Values estimated by a neural network for known or invented materials.

Calculations on Th2CSe [R-3m] with ML-r2SCAN+rVV10 yield a DOS(E_F) of 0.434 per eV per atom.
Calculations on Sr16Sc24SbO48S3 [F-43m] with ML-r2SCAN meta-GGA yield a DOS(E_F) of 0.083 per eV per atom.
Calculations on La4Mg4Ga3Ni2 [P4mm] with ML-r2SCAN meta-GGA yield a DOS(E_F) of 0.602 per eV per atom.
Calculations on Co3Ni6In [P21/m] with ML-r2SCAN meta-GGA yield a DOS(E_F) of 0.79 per eV per atom.
Calculations on Ca4Cr5InBi2Rh [I4/m] with ML-r2SCAN meta-GGA yield a DOS(E_F) of 0.371 per eV per atom.
Calculations on CsBBi6 [R-3m] with ML-r2SCAN meta-GGA yield a DOS(E_F) of 0.282 per eV per atom.
Calculations on Ni3MgIn [P63/mmc] with ML-r2SCAN meta-GGA yield a DOS(E_F) of 0.67 per eV per atom.
Calculations on Hf10Ta2V3Si5 [I4/mmm] with ML-r2SCAN meta-GGA yield a DOS(E_F) of 0.61 per eV per atom.